Machine-learning estimates, not calculations

ML-estimated r²SCAN+rVV10 predicts that SrHg (110) [Pm3̄m] deposited on YPt₂ (110) [Fd3̄m] has an interface separation energy of 2.4 J/m2.
ML-estimated r²SCAN+rVV10 gives CuS (0001) [P6₃/mmc] deposited on Se (101̄0) [P3₁21] (remark: this method failed a lab check: work of separation) an interface separation energy of 0.7 J/m2.
ML-estimated r²SCAN+rVV10 predicts that ScPt₃ (100) [Pm3̄m] deposited on Ir (111) [Fm3̄m] has an interface separation energy of 4.5 J/m2.
ML-estimated r²SCAN+rVV10 predicts that PdCoO₂ (011̄2) [R3̄m] deposited on Ag₃PO₄ (110) [P4̄3n] (remark: this method failed a lab check: work of separation) has an interface separation energy of 1.1 J/m2.
ML-estimated r²SCAN+rVV10 predicts that P-31m BaSb2O6(10-12) on I-42d CaGeN2(001) has an interface separation energy of 2.2 J/m2.
ML-estimated r²SCAN+rVV10 predicts that HfSiS (001) [P4/nmm] deposited on TiAl (101) [P4/mmm] has an interface separation energy of 1.7 J/m2.
ML-estimated r²SCAN+rVV10 gives PdHg (101) [P4/mmm] deposited on Nd (0001) [P6₃/mmc] an interface separation energy of 2.6 J/m2.
ML-estimated r²SCAN+rVV10 predicts that Nb₅Si₃ (101) [I4/mcm] deposited on Hf₃AlN (001) [Cmcm] has an interface separation energy of 4 J/m2.
ML-estimated r²SCAN+rVV10 predicts that MgAu (100) [Pm3̄m] deposited on Mo₂N (001) [I4₁/amd] has an interface separation energy of 2.4 J/m2.
ML-estimated r²SCAN+rVV10 gives YPd₃ (111) [Pm3̄m] deposited on Lu (0001) [P6₃/mmc] an interface separation energy of 3.5 J/m2.
ML-estimated r²SCAN+rVV10 gives Pm-3m TbMg(110) on P63/mmc Ti2AlN(0001) an interface separation energy of 2.9 J/m2.
ML-estimated r²SCAN+rVV10 predicts that Im-3m Fe(110) on Pm-3m TmMg(100) has an interface separation energy of 3.2 J/m2.
ML-estimated r²SCAN+rVV10 gives TiAl (101) [P4/mmm] deposited on SnWO₄ (010) [Pnna] (remark: this method failed a lab check: work of separation) an interface separation energy of 1.3 J/m2.
ML-estimated r²SCAN+rVV10 gives Ni₃P (100) [I4̄] deposited on Ti₅Si₃ (101̄0) [P6₃/mcm] an interface separation energy of 4.7 J/m2.
ML-estimated r²SCAN+rVV10 predicts that TiO (201) [C2/m] deposited on LaP (100) [Fm3̄m] (remark: this method failed a lab check: work of separation) has an interface separation energy of 1.7 J/m2.
ML-estimated r²SCAN+rVV10 gives Mo₃Ga (100) [Pm3̄n] deposited on ZrC (100) [Fm3̄m] an interface separation energy of 3.8 J/m2.
ML-estimated r²SCAN+rVV10 predicts that LuS (100) [Fm3̄m] deposited on CoAl₂O₄ (100) [Fd3̄m] (remark: this method failed a lab check: work of separation) has an interface separation energy of 2.6 J/m2.
ML-estimated r²SCAN+rVV10 gives TiIr₃ (111) [Pm3̄m] deposited on LuIr₂ (111) [Fd3̄m] an interface separation energy of 5 J/m2.
ML-estimated r²SCAN+rVV10 gives Pm-3m SrHg(110) on Pnma ZrGe(110) an interface separation energy of 1.6 J/m2.
ML-estimated r²SCAN+rVV10 gives a film of Co (0001) on Ta₂O₅ (111) (B-type pentoxide type) (remark: this method failed a lab check: a work of adhesion's change between two substrates) a work of interfacial separation per unit area of 1.2 J/m2.
ML-estimated r²SCAN+rVV10 gives NbSi₂ (101̄0) [P6₂22] deposited on Zn (101̄0) [P6₃/mmc] an interface separation energy of 2.5 J/m2.
ML-estimated r²SCAN+rVV10 gives Ta₃B₂ (100) [P4/mbm] deposited on VNi₃ (101) [I4/mmm] an interface separation energy of 6 J/m2.
ML-estimated r²SCAN+rVV10 predicts that Pm-3n Cr3Si(110) on P4/mmm TaRu(101) has an interface separation energy of 5.4 J/m2.
ML-estimated r²SCAN+rVV10 gives a film of Ta (110) on BaSO₄ (100) (baryte type) (remark: this method failed a lab check: a work of adhesion's change between two substrates) a work of interfacial separation per unit area of 0.8 J/m2.
ML-estimated r²SCAN+rVV10 predicts that a film of Pd (111) on HfN (110) (rock salt type) (remark: this method has passed no lab check, and failed one on pairs that react) has a work of interfacial separation per unit area of 4.2 J/m2.
ML-estimated r²SCAN+rVV10 predicts that a film of Fe (110) on MgO (001) (rock salt type) (remark: this method failed a lab check: a work of adhesion's change between two substrates) has a work of interfacial separation per unit area of 1.2 J/m2.
ML-estimated r²SCAN+rVV10 gives Y₃Ge₅ (001) [Fdd2] deposited on NbIr (101) [P4/mmm] an interface separation energy of 3 J/m2.
ML-estimated r²SCAN+rVV10 gives PrCd (100) [Pm3̄m] deposited on HfW₂ (111) [Fd3̄m] an interface separation energy of 3.4 J/m2.
ML-estimated r²SCAN+rVV10 predicts that NbTe₂ (101̄) [C2/m] deposited on SrGa₄ (103) [I4/mmm] has an interface separation energy of 0.6 J/m2.
ML-estimated r²SCAN+rVV10 predicts that TaGe₂ (101̄1) [P6₂22] deposited on Sr₄P₂O (101) [I4/mmm] (remark: this method failed a lab check: work of separation) has an interface separation energy of 1.7 J/m2.
ML-estimated r²SCAN+rVV10 predicts that Im-3m W(111) on I-4 Ni3P(110) has an interface separation energy of 4.3 J/m2.
ML-estimated r²SCAN+rVV10 gives Co (100) [Fm3̄m] deposited on CoAsS (010) [Pca2₁] (remark: this method failed a lab check: work of separation) an interface separation energy of 2.5 J/m2.